Estimates for ideal, clean interfaces

cubic LaSb(100) on hexagonal Hf(10-10); ML-predicted r2SCAN+rVV10; W_sep 2.05 J/m²
orthorhombic SrCaSi(001) on β-BiF3(101); ML-predicted r2SCAN+rVV10; W_sep 2.46 J/m²
rhombohedral BaTiF6(01-12) on cubic RbI(100); ML-predicted r2SCAN+rVV10; W_sep 0.28 J/m²
orthorhombic WTe2(001) on CsCl-type HoRh(110); ML-predicted r2SCAN+rVV10; W_sep 1.29 J/m²
monoclinic TaTe2(20-1) on rhombohedral LaAlO3(0001); ML-predicted r2SCAN+rVV10 (remark: this method failed a lab check: work of separation); W_sep 0.39 J/m²
cubic ScAl3(100) on CsCl-type YbPd(111); ML-predicted r2SCAN+rVV10; W_sep 3.18 J/m²
cubic Sc3InN(100) on rhombohedral Bi3Se4(0001); ML-predicted r2SCAN+rVV10; W_sep 2.68 J/m²
cubic YB12(100) on trigonal CaSb2O6(10-12); ML-predicted r2SCAN+rVV10 (remark: this method failed a lab check: work of separation); W_sep 2.2 J/m²
tetragonal AgAuF4(112) on rhombohedral RbHoO2(10-14); ML-predicted r2SCAN+rVV10; W_sep 1.02 J/m²
hexagonal Be(0001) on cubic CsPbCl3(100); ML-predicted r2SCAN+rVV10 (remark: this method failed a lab check: work of separation); W_sep 0.46 J/m²
Pm-3m TbMg(110) on C2/m Pt3Si(110); ML-predicted r2SCAN+rVV10; W_sep 3.75 J/m²
monoclinic Ni3Sn4(001) on cubic BaZrO3(110); ML-predicted r2SCAN+rVV10 (remark: this method failed a lab check: work of separation); W_sep 0.97 J/m²
Ir(001) on MgTiO3(0001) (ilmenite structure); ML-predicted r2SCAN+rVV10 (remark: this method failed a lab check: a work of adhesion's change between two substrates); W_sep 1.03 J/m²
orthorhombic PtSi(101) on 3C-Ag(111); ML-predicted r2SCAN+rVV10; W_sep 2.14 J/m²
fcc Cu(111) on tetragonal Ta2Ni(101); ML-predicted r2SCAN+rVV10; W_sep 4.06 J/m²
L12 ScRh3(110) on rhombohedral RbSmSe2(10-14); ML-predicted r2SCAN+rVV10 (remark: this method failed a lab check: work of separation); W_sep 1.64 J/m²
tetragonal Ba2ZnN2(101) on rhombohedral KLaTe2(0001); ML-predicted r2SCAN+rVV10; W_sep 0.74 J/m²
P42/mnm Ti2N(210) on R3m NiS(02-21); ML-predicted r2SCAN+rVV10; W_sep 3.77 J/m²
rock-salt ThGe(100) on cubic TiCoSb(110); ML-predicted r2SCAN+rVV10 (remark: this method failed a lab check: work of separation); W_sep 2.23 J/m²
orthorhombic Ru5Si3(110) on hexagonal Si3N4(10-10); ML-predicted r2SCAN+rVV10 (remark: this method failed a lab check: work of separation); W_sep 2.82 J/m²
face-centered cubic Al(111) on rhombohedral Sb(01-15); ML-predicted r2SCAN+rVV10; W_sep 0.79 J/m²
Ce(111) on TiAl-ended Ti3AlN(111) (antiperovskite structure); ML-predicted r2SCAN+rVV10 (remark: this method has passed no lab check, and failed one on pairs that react); W_sep 2.85 J/m²
P63/mmc Os(10-11) on P21 Te2O5(001); ML-predicted r2SCAN+rVV10 (remark: this method failed a lab check: work of separation); W_sep 1.65 J/m²
D019 Ti3Al(10-10) on orthorhombic PtSi(100); ML-predicted r2SCAN+rVV10; W_sep 3.97 J/m²
tetragonal BaNb7O9(001) on tetragonal PdS(001); ML-predicted r2SCAN+rVV10 (remark: this method failed a lab check: work of separation); W_sep 1.51 J/m²
R-3m SrCN2(01-12) on F-43m CdTe(110); ML-predicted r2SCAN+rVV10; W_sep 0.36 J/m²
Cmcm NbB(010) on I4/mmm Ba2ZrS4(001); ML-predicted r2SCAN+rVV10 (remark: this method failed a lab check: work of separation); W_sep 1.56 J/m²
tetragonal CuAl2(101) on tetragonal Mo5Ge3(110); ML-predicted r2SCAN+rVV10; W_sep 3.29 J/m²
tetragonal CrO2(100) on tetragonal YSi2(001); ML-predicted r2SCAN+rVV10; W_sep 2.06 J/m²
B1 HoS(100) on tetragonal ZrH2(112); ML-predicted r2SCAN+rVV10; W_sep 1.42 J/m²
Fm-3m TaC(100) on Cmc21 Si2N2O(110); ML-predicted r2SCAN+rVV10 (remark: this method failed a lab check: work of separation); W_sep 1.48 J/m²
body-centered cubic Na(110) on hexagonal Zr(10-11); ML-predicted r2SCAN+rVV10; W_sep 1.27 J/m²